# Predictions of a model fitted to DFT

Calculations on Pd2Ni3Cu4Zn6Al3Zr9 (Amm2, orthorhombic) with ML-r²SCAN yield an incompressibility of 136 GPa. With ML-r2SCAN+U, we obtain for Fe6Cu8Sr2O15 (C2, monoclinic) an incompressibility of 91 GPa. Calculations on PdAl2MgSr (Imm2, orthorhombic) with ML-r²SCAN yield an incompressibility of 59 GPa. Calculations on Au2Mo4Zn3Hf (R3m, rhombohedral) with ML-r²SCAN yield an incompressibility of 178 GPa.